Estimated by a model fitted to DFT

estimated HSE run on beta-Ga2O3, scandium–tantalum defect pair (ScGa–TaGa) finished: binding energy Eb (isolated defects minus complex) for neutral pair from neutral constituents = 0.15 eV
ML-HSE run on 4H-SiC (P63mc, No. 186), gold–cadmium defect pair (AuC–CdSi) (remark: shallow levels aren't counted) finished: (0/−) defect level above the top of the valence band = 1.27 eV
surrogate HSE run on InGaZnO4 (P2/m, No. 10), calcium–phosphorus defect pair (CaZn–PO), atomically ordered alloy finished: binding energy Eb (isolated defects minus complex) for (Ca_Zn-P_O) (q = -1) from Ca_Zn (q = 0) + P_O (q = -1) = -0.24 eV
ML-predicted r²SCAN run on Si (Fd-3m), In migration by the interstitial mechanism, diamond-cubic, charge +3 finished: migration barrier = 1.19 eV
surrogate HSE run on monoclinic ZrO2 (P21/c), Lu on Zr's site next to interstitial Co finished: binding energy Eb (isolated defects minus complex) for (Lu_Zr-Co_i) (q = +2) from Lu_Zr (q = -1) + Co_i (q = +3) = 0.87 eV
ML-predicted HSE run on cubic GaP, lithium–silicon defect pair (LiGa–SiGa) finished: binding energy Eb (isolated defects minus complex) for (Li_Ga-Si_Ga) (q = -1) from Li_Ga (q = -2) + Si_Ga (q = +1) = 0.77 eV
ML-HSE run on β-Si3N4, arsenic–hafnium defect pair (AsN–HfSi) (remark: shallow levels aren't counted) finished: (0/−) defect level above the top of the valence band = 4.29 eV
ML-predicted HSE run on zincblende CdTe, palladium diffusing interstitially, charge state 0 finished: migration barrier = 0.41 eV
ML-estimated r²SCAN run on HfO2 (P21/c), B migration by the interstitial mechanism, monoclinic, charge -1 finished: migration barrier = 1.73 eV
surrogate HSE run on ordered Hf0.5Zr0.5O2 (Pc, No. 7), lanthanum–phosphorus defect pair (LaHf–PO), atomically ordered alloy (remark: shallow levels aren't counted) finished: (2+/0) defect level above the top of the valence band = 2.64 eV
estimated HSE run on α-Al2O3, chlorine–nickel defect pair (Cl_O–Ni_i) finished: binding energy Eb (isolated defects minus complex) for Fermi level at the valence band maximum = -1 eV
ML-estimated HSE run on Ge-I, phosphorus–beryllium defect pair (P_Ge–Be_i) finished: binding energy Eb (isolated defects minus complex) for Fermi level in the middle of the gap = 0.44 eV